Properties predicted by machine learning for materials that may not exist (not first-principles results):

When RhBe₄Ge (F4̄3m) is calculated with ML-DFT (r2SCAN), the incompressibility is 164 GPa. We ran ML-DFT (r2SCAN) on Ba₅La₂Zr₂O₁₃ (Cmcm) and found that its incompressibility is 102 GPa. We ran ML-r2SCAN+rVV10 on Mg₄HgTeSe₄ (Pm) and found that its incompressibility is 47.6 GPa. When CoMoSeO₆ (P2₁2₁2) is calculated with ML-r2SCAN+U, the incompressibility is 59 GPa. When W₁₂Zr₂Te₁₁S₁₁ (P31m) is calculated with ML-r2SCAN+D4, the incompressibility is 47.1 GPa. We ran ML-r2SCAN+rVV10 on Ba₄Ca₂Cu₃Sb₂Pd₄ (P4/mbm) and found that its incompressibility is 48.2 GPa. When La₁₄ZrSc₂Sb₇P₈ (R3̄m) is calculated with ML-DFT (r2SCAN), the incompressibility is 69 GPa. When Sc₂GeP (I4₁/amd) is calculated with ML-DFT (r2SCAN), the incompressibility is 90 GPa. When ZnAl2Si2O8 (Cc) is calculated with ML-DFT (r2SCAN), the incompressibility is 75 GPa. When Li₃MgPt₂ (Fmmm) is calculated with ML-DFT (r2SCAN), the incompressibility is 73 GPa. We ran ML-r2SCAN+U on KNi2CoO6 (Cmcm) and found that its incompressibility is 74 GPa. When Sr₄CuO₅ (Cm) is calculated with ML-DFT (r2SCAN), the incompressibility is 94 GPa.